Estimates, from a fitted model

Columns: ML-estimated energy gap [electron-volts]; ML-estimated Debye temperature [K]; ML-estimated total thermal conductivity [W/(m K)]; ML-estimated Young's modulus [GPa]
InAsS4 is 2.8 203 2.06 29.2
CuGa₀.₇₃In₀.₂₇Te₂ is 1.2 217 3.49 60
Bi₂S₂.₅₈Se₀.₄₂ is 0.9 189 0.77 51
CsTl₀.₇₅₆In₀.₀₈₄Cl₃ (space group Fm-3m, cubic) is 2.5 132 0.469 18.5
Mg₀.₂₅Cd₂.₇₅P₂ (space group P4₂/nmc, tetragonal) is 0.9 232 2.15 64
O9 Ru1 Sn2 Sr3 is 1.9 439 2.66 170
Ga₀.₆₄Cr₀.₃₆CuO₂ is 2.8 454 3.99 158
Ba₂.₆₄Er₁.₃₆Sb₃ is 0.49 185 0.84 56
Ba3CuRu2O9 is 1.0 339 1.74 121
Pt0.9Sn0.1O2 is 1.6 390 25.0 210
Ge₀.₉Si₀.₁S₂ is 3.4 255 3.10 37.7
C2 Mg2 Zr1 is 1.5 633 17.1 221
AgSb2Se2I3 is 1.6 130 0.409 24.5
Sn₀.₄₃Pb₀.₅₇S is 1.0 201 0.50 55
Sr₁.₉₄Ca₀.₀₆TeO₆ is 4.0 392 1.68 125
PrZn₀.₉₅Co₀.₀₅AsO is 1.7 307 2.64 105
PbSbO₂Cl₀.₇Br₀.₃ (space group I4/mmm, tetragonal) is 2.7 203 0.75 55
Ba₂As₀.₇₈Bi₁.₂₂Se₅ is 1.1 188 0.465 50
Pb0.85Sr0.15Se is 0.61 179 0.87 65
RbSiBiS₀.₀₂Se₃.₉₈ is 1.6 156 0.487 27.8
Li3 Nb1 Se4 is 2.7 169 2.25 17.1
KIn0.17Bi0.83P2S6 is 2.3 203 0.78 29.0
H1 N1 Sr2 is 1.9 324 2.72 77
Bi1 Co2 O6 Pr1 is 1.0 389 2.62 176